Estimated by a model fitted to DFT

At the ML-estimated r²SCAN+rVV10 level, Cu2CdSnTe4(101) [I-42m] covered by Ti5Te4(110) [I4/m] (remark: this method failed a lab check: work of separation) shows a work of separation of 0.8 J/m².

According to ML-estimated r²SCAN+rVV10, BaMg2P2(0001) [P-3m1] covered by Zr(0001) [P6_3/mmc] (remark: this method failed a lab check: work of separation) has a work of separation of 1.6 J/m².

According to ML-estimated r²SCAN+rVV10, Ge2ON2(010) [Cmc2_1] covered by ZrTe2(0001) [P-3m1] (remark: this method failed a lab check: work of separation) has a work of separation of 0.3 J/m².

According to ML-estimated r²SCAN+rVV10, CuZn(110) on valentinite-structured Sb2O3(100) (remark: this method failed a lab check: a work of adhesion's change between two substrates) has a work of separation of 0.3 J/m².

At the ML-estimated r²SCAN+rVV10 level, RuGa2(001) [Fddd] covered by DyH2(111) [Fm-3m] (remark: this method failed a lab check: work of separation) shows a work of separation of 2.2 J/m².

At the ML-estimated r²SCAN+rVV10 level, Pm-3m HoRh(111) on P42/mnm MoO2(101) shows a work of separation of 3 J/m².

At the ML-estimated r²SCAN+rVV10 level, TaO2(100) [P4_2/mnm] covered by FeNi3(100) [Pm-3m] shows a work of separation of 2.3 J/m².

At the ML-estimated r²SCAN+rVV10 level, Si2N2O(100) [Cmc2_1] covered by HoRh(110) [Pm-3m] (remark: this method failed a lab check: work of separation) shows a work of separation of 3.4 J/m².

At the ML-estimated r²SCAN+rVV10 level, P63/mmc Sm(0001) on R-3m SrCeN2(10-14) (remark: this method failed a lab check: work of separation) shows a work of separation of 1.8 J/m².

According to ML-estimated r²SCAN+rVV10, Al(111) on Ta-ended TaN(0001) (tungsten carbide structure) (remark: this method has passed no lab check, and failed one on pairs that react) has a work of separation of 4.4 J/m².

At the ML-estimated r²SCAN+rVV10 level, TiTe2(0001) [P-3m1] covered by NdGa2(10-11) [P6/mmm] shows a work of separation of 1 J/m².

According to ML-estimated r²SCAN+rVV10, HfW2(100) [Fd-3m] covered by Zr3Ge(100) [P4_2/n] has a work of separation of 4.8 J/m².

At the ML-estimated r²SCAN+rVV10 level, Fd-3m ZrW2(111) on P63/mmc Hf(0001) shows a work of separation of 6.1 J/m².

According to ML-estimated r²SCAN+rVV10, MgAl2Se4(0001) [R-3m] covered by AgScO2(01-12) [R-3m] has a work of separation of 0.4 J/m².

At the ML-estimated r²SCAN+rVV10 level, Pt2B(0001) [P6_3/mmc] covered by Ta2AlC(0001) [P6_3/mmc] shows a work of separation of 6.3 J/m².

According to ML-estimated r²SCAN+rVV10, Pt2Ge3(001) [Pnma] covered by VNi3(101) [I4/mmm] has a work of separation of 3.8 J/m².